Values estimated by a neural network for known or invented materials (not calculations).

Formula & Symmetry & Case & Method & Result \\
\hline
Ag2ZnGeS4 & Pmn21 & - & ML-r2SCAN & lattice contribution to the thermal conductivity at 300 K (directional average, single isotope per element, r2SCAN + BTE) 1.17 W/(m K) \\
In$_{2}$MnO$_{5}$ & No. 33 & temp. 300 K & ML-r2SCAN+U & lattice contribution to thermal conductivity in the isotopically pure limit 5.5 W/(m K) \\
Ra$_{2}$Zn$_{2}$Sb$_{2}$O & No. 194 & - & ML-r2SCAN+rVV10 & lattice contribution to the thermal conductivity at 300 K (directional average, single isotope per element, r2SCAN + BTE) 3.04 W/(m K) \\
CsRb(NH$_{2}$)$_{2}$ & No. 6 & temperature: 300 & ML-r2SCAN+rVV10 & lattice contribution to the thermal conductivity at 300 K (directional average, single isotope per element, r2SCAN + BTE) 1.09 W/(m K) \\